* monoclinic La₈Fe₂Al [C2/m]: ML-r²SCAN cohesive energy Ec 4.0 eV atom⁻¹